Properties predicted by machine learning for real and hypothetical materials (not first-principles results).

At the ML-r2SCAN+rVV10 level, ReSi3As2W18S38 (P1) (remark: without LO-TO splitting) shows a highest zone-center phonon frequency of 504 cm-1. At the ML-DFT (r2SCAN) level, Ti3NbC4 (Cmmm) (remark: without LO-TO splitting) shows a highest zone-center phonon frequency of 731 cm-1. According to ML-DFT (r2SCAN), ZnCu6Mo2O14 (R-3m) (remark: without LO-TO splitting) has a highest zone-center phonon frequency of 886 cm-1. According to ML-DFT (r2SCAN), BiZr31O64 (Cm) (remark: without LO-TO splitting) has a highest zone-center phonon frequency of 766 cm-1. At the ML-r2SCAN+rVV10 level, Pr3Au3Sb4 (I-43d) (remark: without LO-TO splitting) shows a highest zone-center phonon frequency of 160 cm-1. At the ML-DFT (r2SCAN) level, In4Sn3Se3S6 (R3) (remark: without LO-TO splitting) shows a highest zone-center phonon frequency of 292 cm-1. According to ML-DFT (r2SCAN), Ag2ZnCl4 (Pnma) (remark: without LO-TO splitting) has a highest zone-center phonon frequency of 305 cm-1. According to ML-DFT (r2SCAN), Fr2BaF4 (I4/mmm) (remark: without LO-TO splitting) has a highest zone-center phonon frequency of 301 cm-1. At the ML-DFT (r2SCAN) level, Ga5P3Te2S (Pmm2) (remark: without LO-TO splitting) shows a highest zone-center phonon frequency of 396 cm-1. At the ML-r2SCAN+U+rVV10 level, CsKTlMoCl3F3 (C2/m) (remark: without LO-TO splitting) shows a highest zone-center phonon frequency of 484 cm-1. At the ML-DFT (r2SCAN) level, Y2MnO2Se2 (P-4m2) (remark: without LO-TO splitting) shows a highest zone-center phonon frequency of 507 cm-1. According to ML-r2SCAN+rVV10, ZnIn2S2Se2 (C2) (remark: without LO-TO splitting) has a highest zone-center phonon frequency of 307 cm-1.